Estimates from a network trained on simulations for real and hypothetical materials

| Crystal | Space group | Functional | Average linear thermal expansivity at room temperature [×10⁻⁶ K⁻¹] |
|---|---|---|---|
| LaLuO3 (lanthanum lutetium oxide) | #62 | ML-r2SCAN | 7.5 |
| Ca3GeO5 | #160 | ML-r2SCAN | 9.5 |